Surrogate-model predictions

| Compound | Space group | System | Theory | Remark | Result |
|---|---|---|---|---|---|
| C | Fd-3m | In on C's site next to Na on C's site | surrogate DFT-HSE06 | shallow levels aren't counted | (0/−) acceptor level above the valence band 2.5 eV |
| gallium nitride | - | niobium–vacancy defect pair ($\mathrm{Nb_{Ga}}$–$\mathrm{V_{Ga}}$) | surrogate DFT-HSE06 | - | E$_{bind}$ for ($\mathrm{Nb_{Ga}}$–$\mathrm{V_{Ga}}$)[2−] formed from $\mathrm{Nb_{Ga}}$[+] + $\mathrm{V_{Ga}}$[3−] (energy cost of separating the pair) 2.23 eV |